Output of a DFT surrogate for materials that may not exist:

We ran ML-DFT (r2SCAN) on tetragonal YRu₈Si₅ (No. 140) and found that its bulk modulus K is 234 GPa.

When amorphous Co86Ta9Y5 is calculated with ML-DFT (r2SCAN) (remark: a learned potential made the glass), the mass per unit volume is 9.60 g cm⁻³.

When monoclinic Zr₄₃Si₂₆Ni₄Ge₂ (No. 9) is calculated with ML-DFT (r2SCAN), the ρ(300 K) is 124 μΩ cm.

When a neutral Mg vacancy (VMg) in hexagonal magnesium monosulfide (No. 186) (Mg-rich growth conditions) is calculated with ML-DFT (r2SCAN), the E_form is 6.70 eV.